Within ML-r2SCAN+rVV10, the RhO(OH) bilayer (remark: this method failed a lab check) is found to have an energy per unit area required to separate the layers of 0.808 J/m2. Within ML-r2SCAN, NbSnBaN3 (space group P2_12_12_1, No. 19) is found to have a G of 25.4 GPa.